Properties predicted by machine learning for real and hypothetical materials:

ML-r2SCAN with HSE06's shift gives amorphous Te76Ni17Ta7 oxide (remark: a learned potential made the glass; this method failed a lab check) an estimated Tauc gap of 3.59 eV. ML-HSE06 + SOC predicts that AlSb/In0.8125Al0.1875As0.9375P0.0625 on InP(001) (remark: this method failed a lab check) has a hole barrier from the first layer into the second of 0.52 eV. ML-r2SCAN+rVV10 gives Ba2Sr3Mg4As2O6 (Cc, no. 9) an electron effective mass of 0.50 electron masses. ML-r2SCAN+rVV10 gives the cubic Bi4Si3O12(110)/fcc Cu(100) interface (remark: this method failed a lab check) a work of separation of 1.12 J/m². an ML model of the study of adsorption in HSE06 (starting from r2SCAN's structures) predicts that the (120) surface plane of AgCuZnSnS4 (P21/c, no. 14) has an adsorption energy of CO by HSE06 of -0.49 eV. ML-DFT (r2SCAN) gives Fe4CoO3 (I4/mcm, no. 140) a shear modulus of 41.2 GPa. ML-DFT (r2SCAN) predicts that TlAs3O6 (C2/c, no. 15) has an estimated band gap of 3.46 eV. ML-r2SCAN+rVV10 with HSE06 band edges gives hexagonal BaAg5(11-21)/rhombohedral MgTiO3(0001) (remark: this method failed a lab check) an electron barrier of 0.83 eV.